Machine-learning estimates for materials that may not exist (not first-principles results)

[ML-r2SCAN] CdMn2O4 (I4_1/a, no. 88): vibrational free energy (1000 K) = -219 meV/atom
[ML-r2SCAN+rVV10] Al3ZnCd2B3Te12 (I-4, no. 82): vibrational free energy (1000 K) = -418 meV/atom
[ML-r2SCAN] SrGe2O5 (R-3, no. 148): vibrational free energy (1000 K) = -199 meV/atom
[ML-r2SCAN+rVV10] Cu2GaInTe4 (I-4, no. 82): vibrational free energy (1000 K) = -480 meV/atom
[ML-r2SCAN+rVV10] AlGa3Te6 (P21/m): vibrational free energy (1000 K) = -485 meV/atom
[ML-r2SCAN] Pr2SiO4Se (Pbcm, no. 57): vibrational free energy (1000 K) = -246 meV/atom
[ML-r2SCAN] Li6BaCd2O6 (R-3): vibrational free energy (1000 K) = -231 meV/atom
[ML-r2SCAN+rVV10] Ca5MgO6 (C2/m, no. 12): vibrational free energy (1000 K) = -230 meV/atom
[ML-r2SCAN] LaCuSi6Ni2Ge3 (I-4m2): vibrational free energy (1000 K) = -320 meV/atom
[ML-r2SCAN+U] Pb3Fe2Ge3O12 (Ia-3d, no. 230): vibrational free energy (1000 K) = -253 meV/atom
[ML-r2SCAN+U] Ti3Mn2Co2SnO12 (P-1, no. 2): vibrational free energy (1000 K) = -205 meV/atom
[ML-r2SCAN] Sc8In4Bi6S27 (P-3c1, no. 165): vibrational free energy (1000 K) = -375 meV/atom